At the ML-r²SCAN level, Ba2Au5Pt3 (P-4m2) shows a sunlight absorbed by an opaque piece of 47.3 %.

According to ML-r2SCAN+rVV10, CsPbBiBr6 (P312) has a hole mass (along c) of 12.7 m_e.

At the ML-r2SCAN+rVV10 level, Fe7Ga3N2 (I4/mmm) shows a least unscreened plasma energy over polarisations of 1.93 eV.

According to ML-r2SCAN+U+rVV10, Cl12Cr2MoTc (P-1) has a distance to the next conduction band of its spin of 0.04 eV.

According to ML-r²SCAN, Cd2GaGe2InN6 (P1) has a r2SCAN gap without the coupling of 1.20 eV.

At the ML-r²SCAN level, Y2Si2Bi2SeO9 (Pbcm) shows a refractive index of 2.14.

At the ML-r²SCAN level, CCoTi2 (P4/mmm) shows a highest plasma frequency of 3.95 eV.

At the ML-r2SCAN+rVV10 level, the calcium carbonate (10−14)–gallium(010) interface shows a spacing of 2.24 Å.

According to ML-r²SCAN, BaZn2 (P-3c1) has an interband ε2 (2 eV) of 13.6.

According to ML-r²SCAN, Ca4CuIr6Mg5Te (Cmmm) has a reflectance (633 nm) of 59.1 %.

At the ML-r²SCAN level, O6Tm2W (P212121) shows a vibrational free energy (600 K) of -54 meV/atom.

According to ML-r2SCAN+rVV10, In3Se4 (R-3m) has a vibrational free energy (100 K) of 14.2 meV/atom.